Estimated by a model fitted to DFT

ML-r²SCAN+rVV10 run on YB2(11-20) on LaPt2(110) finished: work of separation (WoS) = 3.03 J m-2
ML-r²SCAN+rVV10 run on P63/mmc Pt2B(0001) on P-3m1 Ti2O(0001) finished: work of separation (WoS) = 6.01 J m-2
ML-r²SCAN+rVV10 run on interface between Fe(110) and V-terminated V3Si(001) (A15 structure) (remark: this method has passed no lab check, and failed one on pairs that react) finished: interfacial cleavage energy = 4.94 J m-2
ML-r²SCAN+rVV10 run on Cmcm BaPd(010) on P-3m1 TiTe2(0001) finished: work of separation (WoS) = 1.07 J m-2
ML-r²SCAN+rVV10 run on NbPd3(001) on PtSn(10-10) finished: work of separation (WoS) = 2.74 J m-2
ML-r²SCAN+rVV10 run on BiAlO3(11-20) on cubic CuI(110) finished: work of separation (WoS) = 0.51 J m-2
ML-r²SCAN+rVV10 run on PtSe2(0001) on NbPd3(112) finished: work of separation (WoS) = 1.64 J m-2
ML-r²SCAN+rVV10 run on interface between Ce(111) and Zr-terminated CaZrO3(010) (orthorhombic perovskite structure) (remark: this method failed a lab check: a work of adhesion's change between two substrates) finished: interfacial cleavage energy = 1.75 J m-2
ML-r²SCAN+rVV10 run on cubic GaN(110) on BeF2(10-11) finished: work of separation (WoS) = 1.02 J m-2
ML-r²SCAN+rVV10 run on Cu2GeTe3(010) on Cu2CdGeTe4(110) (remark: this method failed a lab check: work of separation) finished: work of separation (WoS) = 0.64 J m-2
ML-r²SCAN+rVV10 run on Im-3m Na(110) on P63/mmc PdTe(10-10) finished: work of separation (WoS) = 1.47 J m-2
ML-r²SCAN+rVV10 run on Al(111) on Ta2C(0001) (anti-CdI2 structure) (remark: this method has passed no lab check, and failed one on pairs that react) finished: interfacial cleavage energy = 4.05 J m-2
ML-r²SCAN+rVV10 run on NiSi2(110) on Lu(0001) finished: work of separation (WoS) = 3.52 J m-2
ML-r²SCAN+rVV10 run on TaSe3(001) on Sr2SnS4(100) (remark: this method failed a lab check: work of separation) finished: work of separation (WoS) = 0.44 J m-2
ML-r²SCAN+rVV10 run on TaON(11-1) on CdZnTe2(100) [zincblende (110)] finished: work of separation (WoS) = 0.42 J m-2
ML-r²SCAN+rVV10 run on interface between Be(0001) and Mo2C(111) (ζ-Fe2N structure) (remark: this method has passed no lab check, and failed one on pairs that react) finished: interfacial cleavage energy = 3.14 J m-2
ML-r²SCAN+rVV10 run on AlNbO4(110) on RbH(110) finished: work of separation (WoS) = 1.2 J m-2
ML-r²SCAN+rVV10 run on P-62m TaN(11-20) on P6/mmm YCo5(11-21) finished: work of separation (WoS) = 3.09 J m-2
ML-r²SCAN+rVV10 run on CoPt(100) on TiH2(112) finished: work of separation (WoS) = 3.56 J m-2
ML-r²SCAN+rVV10 run on Fd-3m ZnCr2O4(100) on Pm-3m BaSnO3(110) finished: work of separation (WoS) = 2.1 J m-2
ML-r²SCAN+rVV10 run on TiW(100) [bcc (100)] on Ti3AlC(110) finished: work of separation (WoS) = 4.17 J m-2
ML-r²SCAN+rVV10 run on ThP(100) on Ti5Si4(001) finished: work of separation (WoS) = 2.01 J m-2
ML-r²SCAN+rVV10 run on CuAu(110) on TiO2(101) (I4_1/amd) (remark: this method failed a lab check: work of separation) finished: work of separation (WoS) = 0.81 J m-2
ML-r²SCAN+rVV10 run on TiNiSn(110) on Cu2HgSiTe4(110) finished: work of separation (WoS) = 2.02 J m-2